PbTiO3/BaTi0.5Hf0.5O3 heterojunction grown on SrTiO3(001)
functional: an ML model of a dielectric-dependent hybrid with spin–orbit coupling
remark: this method failed a lab check
ΔEv (PbTiO3 relative to BaHf0.5Ti0.5O3): 1.28 eV

hexagonal Cs3Cr2Br9 (P63/mmc)
functional: ML-r2SCAN+U+rVV10
remark: without LO-TO splitting
highest-frequency Γ mode without LO–TO splitting: 286 cm^-1